Surrogate-model predictions

compound & theory & work of separation [J m-2] \\
\hline
Pm-3m VRh3(111) on Pm-3m Cu3Au(100) & surrogate r²SCAN+rVV10 & 3.96 \\
tetragonal NbAs(103) on a hexagonal NiSb(0001) substrate & surrogate r²SCAN+rVV10 & 2.81 \\